Q: What does ML-r2SCAN+rVV10 give for one vanadium and one selenium atom with their lattice sites swapped in Mo3 Se5 V1 in P-3m1 (charge: 0)?
A: The energy required to interchange two atoms on nearby lattice sites is 5.47 eV.

Task: estimate the ML-r²SCAN result for one tin and one yttrium atom with their lattice sites swapped in Sn4 Y1 in I4/m (charge: 0).
Answer: energy required to interchange two atoms on nearby lattice sites 1.39 eV

Task: estimate the ML-r2SCAN+rVV10 result for one arsenic and one tellurium atom with their lattice sites swapped in As1 Ca1 Te1 in Pnma (charge: 0).
Answer: energy required to interchange two atoms on nearby lattice sites 0.65 eV

Q: What does ML-r²SCAN give for one copper and one aluminum atom with their lattice sites swapped in Al5 Cu1 Tb18 in P-62m (charge: 0)?
A: The energy required to interchange two atoms on nearby lattice sites is 0.39 eV.